Within ML-r2SCAN+U, Ni4RhTaO8 (space group #71) (at 300 K) is found to have a κ_L (isotopically pure) of 16.2 W m-1 K-1.
Within ML-r2SCAN, BIn4Sb5 (space group #44) is found to have an isotopically pure average lattice thermal conductivity at 300 K (r2SCAN, BTE) of 8.7 W m-1 K-1.